MgCrC in Pbcn, (111) surface / ML-RPBE / RPBE ΔE_ads(*O): -1.9 eV
MgSnO3 in Cmcm, orthorhombic, (150)-oriented surface / an ML model of the study of adsorption in HSE06+D4 (starting from r2SCAN's structures) / HSE06+D4 adsorption energy of hydrogen: -0.8 eV
Sc3PtSi3 in P-3m1, (10-10) surface / an ML model of the study of adsorption in HSE06+D4 (starting from r2SCAN's structures) / HSE06+D4 adsorption energy of hydrogen: -0.9 eV
ordered MgSe0.75S0.25 in Pmm2, orthorhombic, (010)-oriented surface / an ML model of the study of adsorption in HSE06+D4 (starting from r2SCAN+rVV10's structures) / adsorption energy E_ads of CO calculated using HSE06 with the D4 dispersion correction: -0.5 eV
MgFeVO4 in P4_1, tetragonal, (100)-oriented surface / ML-BEEF-vdW, on RPBE's structures / ΔE_ads of H* (DFT, BEEF-vdW): -0.6 eV
NiPd5Ge2 in P4/mmm, tetragonal, (100)-oriented surface / ML-RPBE / RPBE ΔE_ads(*N): 0.8 eV
HfIn in I-43m, cubic, (110)-oriented surface / ML-RPBE / RPBE ΔE_ads(*H): -0.5 eV
Te8Pd21Pt3 in Fm-3m, cubic, (111)-oriented surface / an ML model of the study of adsorption in HSE06+D4 (starting from r2SCAN's structures) / HSE06+D4 adsorption energy of sulfur: -1.3 eV
Cu2RuO5 in C2/c, monoclinic, (100)-oriented surface / ML-RPBE / RPBE ΔE_ads(*O): 2.8 eV
LiSm2SbO6 in P2_1/c, monoclinic, (11-1)-oriented surface / ML-RPBE / RPBE ΔE_ads(*S): 0.2 eV
La2Ni8As in Amm2, orthorhombic, (122)-oriented surface / ML-RPBE / RPBE ΔE_ads(*S): -2.6 eV
MgRhZn2 in Fm-3m, cubic, (110)-oriented surface / ML-RPBE / energy of adsorption of CO (GGA-RPBE): -1.3 eV
Ba5Pd6 in Cmmm, orthorhombic, (131)-oriented surface / ML-r²SCAN / oxygen adsorption energy calculated with the r²SCAN functional: -1.1 eV
Cr23O12 in P-1, (111) surface / ML-BEEF-vdW, on RPBE's structures / ΔE_ads of H* (DFT, BEEF-vdW): -0.7 eV
V3Rh3Pt2 in Immm, orthorhombic, (013)-oriented surface / an ML model of the study of adsorption in HSE06 (starting from r2SCAN's structures) / hybrid-DFT (HSE06) adsorption energy for *H: -0.9 eV
Cu4TeSeS2 in I-4, (100) surface / ML-RPBE / RPBE ΔE_ads(*N): 1.5 eV
BaLi2GeO4 in I222, orthorhombic, (010)-oriented surface / an ML model of the study of adsorption in HSE06 (starting from r2SCAN's structures) / CO adsorption energy (HSE06): -0.3 eV
Mg4Co5Al in C2/m, monoclinic, (510)-oriented surface / ML-RPBE / RPBE ΔE_ads(*H): -0.7 eV
Cr2GeO4 in Imma, orthorhombic, (001)-oriented surface / ML-RPBE / RPBE ΔE_ads(*N): 0.5 eV
HfPt6Cu in P4/mmm, tetragonal, (100)-oriented surface / ML-r²SCAN / hydrogen adsorption energy calculated with the r²SCAN functional: -0.7 eV
Cr2BW in P6_3/mmc, hexagonal, (10-10)-oriented surface / ML-RPBE / RPBE ΔE_ads(*H): -0.8 eV
Y3ZrN4 in Cmmm, (010) surface / an ML model of the study of adsorption in HSE06+D4 (starting from r2SCAN's structures) / HSE06+D4 adsorption energy of hydrogen: -0.2 eV
ScCu4P2 in P4_2/mnm, tetragonal, (100)-oriented surface / ML-RPBE / RPBE ΔE_ads(*H): -0.3 eV
SrZnAl in C2/m, monoclinic, (001)-oriented surface / ML-RPBE / RPBE ΔE_ads(*C): 2.8 eV
Mo2BeSi in P2_1/m, monoclinic, (10-1)-oriented surface / ML-r²SCAN / oxygen adsorption energy calculated with the r²SCAN functional: -1.5 eV
Ni3CuZn4 in I4/mmm, tetragonal, (100)-oriented surface / an ML model of the study of adsorption in HSE06 (starting from r2SCAN's structures) / hybrid-DFT (HSE06) adsorption energy for *H: -0.6 eV
Pb6ZrTe8 in Fm-3m, cubic, (111)-oriented surface / ML-RPBE / RPBE ΔE_ads(*H): 0.8 eV
Cr2SbO in Pmn2_1, orthorhombic, (011)-oriented surface / ML-RPBE / RPBE ΔE_ads(*N): -0.4 eV
Li3Sr2Bi in R-3m, rhombohedral, (01-12)-oriented surface / ML-r²SCAN / nitrogen adsorption energy calculated with the r²SCAN functional: -1.3 eV
VTe in P63/mmc, (10-11) surface / ML-r²SCAN / DFT-r2SCAN COOH adsorption energy: -1.2 eV
Sc2TaGe2 in P4/mbm, tetragonal, (211)-oriented surface / ML-r²SCAN / fluorine adsorption energy calculated with the r²SCAN functional: -3.0 eV
Sc3AsTe2 in R-3m, rhombohedral, (0001)-oriented surface / an ML model of the study of adsorption in HSE06 (starting from r2SCAN's structures) / CO adsorption energy (HSE06): -1.3 eV